Machine-learning estimates, not calculations

V3B4 (001) (Immm)/GaN (100) (F-43m) stack / surrogate r2SCAN+rVV10 (remark: this method failed a lab check: work of separation) / work of separation per unit area: 4.7 J/m2
Mo (111) (Im-3m)/YPd3 (111) (Pm-3m) stack / surrogate r2SCAN+rVV10 / work of separation per unit area: 3.3 J/m2
CoAl (110) bonded to lithiophosphate-structured Li3PO4 (110) / surrogate r2SCAN+rVV10 (remark: this method failed a lab check: a work of adhesion's change between two substrates) / interface separation energy: 0.5 J/m2
YPtSb (100) (F-43m)/Ga2O3 (100) (C2/m) stack / surrogate r2SCAN+rVV10 / work of separation per unit area: 0.7 J/m2
Fm-3m Pb(100) on P-3m1 HfS2(0001) / surrogate r2SCAN+rVV10 (remark: this method failed a lab check: work of separation) / work of separation per unit area: 0.4 J/m2
Pnma Co2Si(001) on P63/mmc BaNiO3(10-10) / surrogate r2SCAN+rVV10 (remark: this method failed a lab check: work of separation) / work of separation per unit area: 0.9 J/m2
ZrTe3 (001) (P2_1/m)/RuSb2 (010) (Pnnm) stack / surrogate r2SCAN+rVV10 (remark: this method failed a lab check: work of separation) / work of separation per unit area: 0.5 J/m2
Pd5B2 (100) (C2/c)/ScB2 (0001) (P6/mmm) stack / surrogate r2SCAN+rVV10 / work of separation per unit area: 4.1 J/m2
HfW2 (110) (Fd-3m)/NdAlO3 (10-14) (R-3c) stack / surrogate r2SCAN+rVV10 (remark: this method failed a lab check: work of separation) / work of separation per unit area: 2.7 J/m2
As2Se3 (010) (P2_1/c)/CsH (110) (Fm-3m) stack / surrogate r2SCAN+rVV10 / work of separation per unit area: 0.4 J/m2
Nb (100) (Im-3m)/YB4 (001) (P4/mbm) stack / surrogate r2SCAN+rVV10 / work of separation per unit area: 6 J/m2
Fd-3m YNi2(110) on P63mc AlN(11-20) / surrogate r2SCAN+rVV10 (remark: this method failed a lab check: work of separation) / work of separation per unit area: 2.3 J/m2
Dy (10-10) (P6_3/mmc)/MgS (100) (Fm-3m) stack / surrogate r2SCAN+rVV10 (remark: this method failed a lab check: work of separation) / work of separation per unit area: 1 J/m2
Hf5Ge3 (0001) (P6_3/mcm)/Al (110) (Fm-3m) stack / surrogate r2SCAN+rVV10 / work of separation per unit area: 3.1 J/m2
TiS2 (0001) (P-3m1)/InSiTe3 (0001) (P-31m) stack / surrogate r2SCAN+rVV10 / work of separation per unit area: 0.3 J/m2
YB2 (11-20) (P6/mmm)/NaAlF4 (010) (Cmcm) stack / surrogate r2SCAN+rVV10 (remark: this method failed a lab check: work of separation) / work of separation per unit area: 0.6 J/m2
Fm-3m Ca(110) on Fd-3m C(111) / surrogate r2SCAN+rVV10 (remark: this method failed a lab check: work of separation) / work of separation per unit area: 3.1 J/m2
P42/mnm TaO2(100) on Fm-3m Co(111) / surrogate r2SCAN+rVV10 / work of separation per unit area: 1.9 J/m2
Be (0001) (P6_3/mmc)/CuAl2 (101) (I4/mcm) stack / surrogate r2SCAN+rVV10 / work of separation per unit area: 2.5 J/m2
Tb (10-10) (P6_3/mmc)/TiIr3 (100) (Pm-3m) stack / surrogate r2SCAN+rVV10 / work of separation per unit area: 4.7 J/m2
ZrC (100) (Fm-3m)/TaO2 (100) (P4_2/mnm) stack / surrogate r2SCAN+rVV10 / work of separation per unit area: 1.6 J/m2
Ag(111) on TaN-ended TaN(10−11) (tungsten carbide structure) / surrogate r2SCAN+rVV10 (remark: this method has passed no lab check, and failed one on pairs that react) / interface separation energy: 2.1 J/m2
Pnma ZrPtGe(100) on R-3m MoB2(10-14) / surrogate r2SCAN+rVV10 / work of separation per unit area: 3.4 J/m2
ScSi (010) (Cmcm)/InN (11-20) (P6_3mc) stack / surrogate r2SCAN+rVV10 (remark: this method failed a lab check: work of separation) / work of separation per unit area: 2.1 J/m2